Within ML-HSE06, Pd on Br's site in MnNBr3 (space group C2/m) (remark: further charges may be stable) is found to have a charge-state transition level (0/-) referenced to the VBM of 1.5 eV. Within ML-r2SCAN+rVV10 with HSE06 band edges, an aluminum dopant on a silicon site (Al$_{Si}$) in monoclinic SiSe$_{2}$ (silicon diselenide) (space group #14) (remark: further charges may be stable) is found to have a charge-state transition level (0/-) referenced to the VBM of 0.8 eV. Within ML-r2SCAN with HSE06 band edges, a nitrogen dopant on an oxygen site (N$_{O}$) in tetragonal Sn$_{3}$Ba$_{4}$O$_{10}$ (space group #139) (remark: further charges may be stable) is found to have a charge-state transition level (0/-) referenced to the VBM of 2.3 eV. Within ML-r2SCAN with HSE06 band edges, a nitrogen dopant on a selenium site (N$_{Se}$) in tetragonal Ga$_{2}$CuAsSe$_{2}$ (space group #119) (remark: further charges may be stable) is found to have a charge-state transition level (0/-) referenced to the VBM of 0.2 eV. A carbon dopant on an oxygen site (C$_{O}$) in orthorhombic Y$_{2}$O$_{3}$ (yttrium oxide) (space group #62) was studied in ML-r2SCAN with HSE06 band edges (remark: further charges may be stable), where its charge-state transition level (0/-) referenced to the VBM equals 3.2 eV. Within ML-r2SCAN with HSE06 band edges, a lithium dopant on a magnesium site (Li$_{Mg}$) in monoclinic ZnMg$_{2}$Te$_{3}$ (space group #9) (remark: further charges may be stable) is found to have a charge-state transition level (0/-) referenced to the VBM of 0.4 eV. Within ML-DD-RSH-CAM, hydrogen at an interstitial site (H$_{i}$) in monoclinic PtN$_{2}$S$_{2}$ (space group #12) (remark: further charges may be stable) is found to have a charge-state transition level (0/-) referenced to the VBM of 2.3 eV. Within ML-DD-RSH-CAM, Rb on Te's site in Rb2Hg2Te2S (space group C2/m) (remark: further charges may be stable) is found to have a charge-state transition level (0/-) referenced to the VBM of 1.4 eV. O vacancy in Mg3WO6 (space group Ia-3) was studied in ML-DD-RSH-CAM (remark: further charges may be stable), where its charge-state transition level (0/-) referenced to the VBM equals 5.6 eV. Within ML-r2SCAN with HSE06 band edges, interstitial arsenic (As$_{i}$) in tetragonal ZnSiAs$_{2}$ (zinc silicon arsenide) (space group #122) (remark: further charges may be stable) is found to have a charge-state transition level (0/-) referenced to the VBM of 1.0 eV. Within ML-r2SCAN with HSE06 band edges, O on As's site in MgGeAs2 (space group I-42d) (remark: further charges may be stable) is found to have a charge-state transition level (0/-) referenced to the VBM of 0.7 eV. A vacant fluorine site (Va$_{F}$) in orthorhombic CH$_{10}$AlFN$_{2}$O$_{6}$P$_{2}$ (space group #63) was studied in ML-HSE06 (remark: further charges may be stable), where its charge-state transition level (0/-) referenced to the VBM equals 6.1 eV. Within ML-r2SCAN with HSE06 band edges, a lithium dopant on a magnesium site (Li$_{Mg}$) in monoclinic TiMg$_{3}$BaN$_{4}$ (space group #8) (remark: further charges may be stable) is found to have a charge-state transition level (0/-) referenced to the VBM of 0.6 eV. Within ML-r2SCAN+rVV10 with HSE06 band edges, P incorporated on the Ge sublattice in HgAl2GeAs4 (space group Pmn21) (remark: further charges may be stable) is found to have a charge-state transition level (0/-) referenced to the VBM of 1.3 eV. A fluorine dopant on a tellurium site (F$_{Te}$) in rhombohedral Tl$_{3}$SbTe$_{3}$ (space group #160) was studied in ML-r2SCAN+rVV10 with HSE06 band edges (remark: further charges may be stable), where its charge-state transition level (0/-) referenced to the VBM equals 0.6 eV. Within ML-r2SCAN+rVV10 with HSE06 band edges, interstitial P in Al4SbP3 (space group P-43m) (remark: further charges may be stable) is found to have a charge-state transition level (0/-) referenced to the VBM of 1.0 eV. Interstitial H in ZnPdF6 (space group R-3) was studied in ML-r2SCAN with HSE06 band edges (remark: further charges may be stable), where its charge-state transition level (0/-) referenced to the VBM equals 3.5 eV. Ni vacancy in Ni3Cr4O9 (space group C2/c) was studied in ML-r2SCAN with HSE06 band edges (remark: further charges may be stable), where its charge-state transition level (0/-) referenced to the VBM equals 1.1 eV. Within ML-HSE06, a nitrogen dopant on a selenium site (N$_{Se}$) in triclinic Ge$_{8}$Se$_{7}$S (space group #2) (remark: further charges may be stable) is found to have a charge-state transition level (0/-) referenced to the VBM of 0.1 eV. A lithium dopant on a zinc site (Li$_{Zn}$) in tetragonal ZnMn$_{2}$GeTe$_{4}$ (space group #82) was studied in ML-r2SCAN+rVV10 with HSE06 band edges (remark: further charges may be stable), where its charge-state transition level (0/-) referenced to the VBM equals 0.1 eV. Within ML-HSE06, antisite manganese on the nitrogen sublattice (Mn$_{N}$) in monoclinic HfMn$_{3}$SrN$_{5}$ (space group #15) (remark: further charges may be stable) is found to have a charge-state transition level (0/-) referenced to the VBM of 1.2 eV. Within ML-r2SCAN with HSE06 band edges, a vacant scandium site (Va$_{Sc}$) in orthorhombic AlGa$_{2}$ScO$_{6}$ (space group #33) (remark: further charges may be stable) is found to have a charge-state transition level (0/-) referenced to the VBM of 1.7 eV. Antisite sulfur on the potassium sublattice (S$_{K}$) in rhombohedral NdKS$_{2}$ (space group #166) was studied in ML-r2SCAN+rVV10 with HSE06 band edges (remark: further charges may be stable; 4f levels left out), where its charge-state transition level (0/-) referenced to the VBM equals 1.4 eV. A tungsten dopant on a tantalum site (W$_{Ta}$) in monoclinic TaScO$_{3}$S (space group #13) was studied in ML-r2SCAN with HSE06 band edges (remark: further charges may be stable), where its charge-state transition level (0/-) referenced to the VBM equals 2.8 eV.